ML estimates for possibly hypothetical materials (not simulated directly):

| Compound | Space group | System | Functional | Remark | Result |
|---|---|---|---|---|---|
| Ir3YSi | I4mm | - | ML-DFT-r2SCAN | - | resistivity at 300 K 37.8 μΩ cm |
| Pt2RhCr | P4/mmm | - | ML-DFT-r2SCAN | without LO-TO splitting | highest zone-center phonon frequency 221 cm⁻¹ |
| Ca5Ga2Ge5 | C2/m | - | ML-DFT-r2SCAN | - | predicted band gap 0.00 eV |
| BeGeAs2 | I-42d | - | ML-DFT-r2SCAN | - | shear modulus 58 GPa |
| Ni2Li4O(1 1 3) surface | P4/nmm | - | ML-DFT-r2SCAN | - | work function 2.62 eV |
| a-Bi0.73Si0.27O1.635 | - | - | ML-DFT-r2SCAN | a learned potential made the glass | static dielectric constant 20.7 |
| BiYbS | P4/nmm | - | ML-r²SCAN+D4 | - | formation energy -1.43 eV per atom |
| InSiP3 | Pnma | gallium dopant on a phosphorus site (GaP), in the growth that favours it most | ML-r²SCAN with HSE06 band edges | further charges may be stable | formation energy with Fermi level in mid gap 1.57 eV |
| HfBiSbO6 | P-31c | antimony monovacancy (VSb) | ML-DFT-HSE06 | further charges may be stable | transition level above valence band (0/-1) 0.67 eV |
| Cu3Ge(0 0 1) surface | Pmmn | - | ML-DFT-r2SCAN | - | adsorption energy of S by r2SCAN -0.98 eV |
| a-SiTaAlOxNy (Si:Ta:Al = 53:33:14, O:N = 63:37) | - | - | ML-DFT-HSE06 | a learned potential made the glass | predicted gap with tail states 3.39 eV |
| NbTaSe3(1 0 -1) surface | P2_1/m | - | ML-RPBE | - | adsorption energy of H by RPBE 0.38 eV |
| β-(Al0.625Ga0.375)2O3/β-Ga2O3 heterojunction (substrate: β-Al0.25Ga1.75O3(010)) | - | - | an ML model of a dielectric-dependent hybrid + spin-orbit coupling | this method failed a lab check | hole barrier from the first layer into the second -0.06 eV |
| Mg9Sr3Ge8C | P4 | - | ML-DFT-r2SCAN | - | bulk modulus 54 GPa |
| Pnma Co2Si (100) on Pnma SnSe (100) | - | - | ML-r²SCAN+rVV10 | this method failed a lab check | work of separation 2.43 J/m² |
| Cu2SiO4(11-20) surface | R3m | - | ML-DFT-r2SCAN | - | ionization potential 6.43 eV |
| a-Ga0.09Te0.17Se0.74 | - | - | ML-r²SCAN+rVV10 | a learned potential made the glass | density 4.65 g/cm³ |
| Pt3Sn (111) on a LaScO3 (100) substrate | - | - | ML-r²SCAN+rVV10 with HSE06 band edges | - | electron barrier 3.02 eV |
| Er contact to AlN (000-1) | - | - | ML-r²SCAN with HSE06 band edges | this method failed a lab check; 4f levels left out | electron barrier 1.90 eV |
| Mg3TeO6 | Pna21 | Al on Mg's site | ML-r²SCAN with HSE06 band edges | further charges may be stable | transition level above valence band (+1/0) 4.38 eV |
| Ga6IrCa2 | C2/m | - | ML-DFT-r2SCAN | - | shear modulus 40.6 GPa |
| H21C20S2N13 | Pc | - | ML-DFT-r2SCAN | - | static dielectric constant 4.07 |
| Au3Pr4Sb8(0 0 1) surface | P-42m | - | ML-DFT-r2SCAN | - | surface energy 0.75 J/m² |
| CrO5P | P2_12_12_1 | - | ML-r²SCAN+U | without LO-TO splitting | highest zone-center phonon frequency 1176 cm⁻¹ |